{"compound": "triclinic K2SrInBi2", "space_group": "P-1, No. 2", "method": "ML-hybrid DFT (HSE06)", "predicted band gap including spin-orbit coupling [eV]": 0.11}
{"compound": "monoclinic Tl2HgSiTe4", "space_group": "Cm, No. 8", "method": "ML-r2SCAN+rVV10", "predicted band gap including spin-orbit coupling [eV]": 0.46}